The Cu_Al + Al_Cu antisite pair in CuAlS2 in I-42d (charge: 0) was studied in ML-DFT (r2SCAN), where its energy to exchange two nearby atoms equals 1.40 eV.